# Machine-learning estimates for real and hypothetical materials

Crystal; Method; Remark; Density [g/cm³]
amorphous Te47Mg37Si16 oxide; ML-r²SCAN+rVV10; a learned potential made the glass; 4.45
Y0.53Al0.42Ti0.05O1.525 glass; ML-r²SCAN+rVV10; a learned potential made the glass; 4.37
amorphous In80Sn20 oxide; ML-r²SCAN+rVV10; a learned potential made the glass; 6.84
amorphous Si90Sr10 oxynitride with 83% N; ML-r²SCAN+rVV10; a learned potential made the glass; 3.14
B0.55Ti0.27Si0.18O1.725 glass; ML-r²SCAN+rVV10; a learned potential made the glass; 2.45
amorphous Si81B11Ti8 oxide; ML-r²SCAN+rVV10; a learned potential made the glass; 2.24
In0.2Ti0.12Sb0.3S0.38 glass; ML-r²SCAN+rVV10; a learned potential made the glass; 4.87
Hf0.6Si0.18Al0.14Ga0.08O1.89 glass; ML-r²SCAN+rVV10; a learned potential made the glass; 7.12
amorphous Sn72In12Mg10Ga6 oxide; ML-r²SCAN+rVV10; a learned potential made the glass; 6.34
SiBaOxNy glass (Si:Ba = 90:10, O:N = 60:40); ML-r²SCAN+rVV10; a learned potential made the glass; 3.00
Co0.68Nb0.23B0.09 glass; ML-DFT (r2SCAN); a learned potential made the glass; 8.69
Hf0.46Sn0.4Ge0.14 glass; ML-r²SCAN+rVV10; a learned potential made the glass; 10.36